Surrogate-model predictions

With estimated HSE06 hybrid DFT, we obtain for Mg on W's site next to Zr on W's site in 2H-WS2 in P63/mmc (remark: shallow levels aren't counted) a transition level ε(-1/0) measured from the VBM of 0.09 eV. With ML-estimated r2SCAN meta-GGA, we obtain for N migration by the vacancy mechanism in SiC in P63mc (4H, on Si's site, paired with a vacancy of Si, charge 0) a migration barrier of 6.52 eV. Calculations on Si on B's site next to Zr on B's site in BN in F-43m with ML-predicted HSE06 hybrid DFT yield an association energy for (Si_{B}–Zr_{B})^-1 from Si_{B}^0 + Zr_{B}^-1 (positive means attraction) of 1.62 eV. Calculations on a pair made of Mn at the Al position and Co in an interstitial position in aluminium nitride with ML-predicted HSE06 hybrid DFT yield an association energy for (Mn_{Al}–Co_{i})^+1 from Mn_{Al}^0 + Co_{i}^+1 (positive means attraction) of 1.16 eV. Calculations on As migration by the interstitial mechanism in HfO2 in Pca21 (polar orthorhombic, charge +1) with ML-predicted r2SCAN meta-GGA yield a migration barrier of 1.35 eV. With estimated HSE06 hybrid DFT, we obtain for a pair made of F at the O position and Ta at the La position in rhombohedral perovskite lanthanum aluminium oxide an association energy for (F_{O}–Ta_{La})^+1 from F_{O}^+1 + Ta_{La}^0 (positive means attraction) of 0.14 eV. Calculations on C on O's site next to Cl on O's site in bixbyite In2O3 in Ia-3 with ML-HSE06 hybrid DFT (remark: shallow levels aren't counted) yield a transition level ε(+5/+7) measured from the VBM of 1 eV. With surrogate HSE06 hybrid DFT, we obtain for a pair made of F at the As position and Sn at the Al position in aluminium arsenide an association energy for (F_{As}–Sn_{Al})^+2 from F_{As}^+1 + Sn_{Al}^+1 (positive means attraction) of 0.14 eV. With ML-estimated HSE06 hybrid DFT, we obtain for a pair made of F in an interstitial position and Li in an interstitial position in germanium an association energy for neutral pair from neutral constituents (positive means attraction) of 1.3 eV. With estimated HSE06 hybrid DFT, we obtain for a pair made of F at the O position and Sn at the Zr position in monoclinic zirconium(IV) oxide in P21/c (remark: shallow levels aren't counted) a transition level ε(-1/+1) measured from the VBM of 3.87 eV. With ML-estimated HSE06 hybrid DFT, we obtain for C on Ga's site next to Hf on Ga's site in wurtzite GaN in P63mc (remark: shallow levels aren't counted) a transition level ε(+1/+2) measured from the VBM of 2.68 eV. Calculations on a pair made of Ge at the Al position and Sc at the Al position in corundum (aluminum(III) oxide) with ML-HSE06 hybrid DFT yield an association energy for (Ge_{Al}–Sc_{Al})^-1 from Ge_{Al}^-1 + Sc_{Al}^0 (positive means attraction) of 0.28 eV. With ML-predicted HSE06 hybrid DFT, we obtain for a pair made of Fe at the Be position and S at the O position in wurtzite beryllium monoxide in P63mc (remark: shallow levels aren't counted) a transition level ε(+1/+2) measured from the VBM of 1.09 eV. With ML-estimated HSE06 hybrid DFT, we obtain for a pair made of Sc at the Zn position and Si at the O position in zinc monoxide an association energy for n-type limit, EF = Ec (positive means attraction) of 0.03 eV. Calculations on Sb on W's site next to a vacancy of Se in 2H-WSe2 in P63/mmc with ML-predicted HSE06 hybrid DFT yield an association energy for (Sb_{W}–v_{Se})^-1 from Sb_{W}^-1 + v_{Se}^0 (positive means attraction) of 0.35 eV. With ML-r2SCAN meta-GGA, we obtain for vacancy-assisted diffusion of substitutional Nb on Ga sites in gallium monoarsenide (q = -1) a migration barrier of 2.06 eV.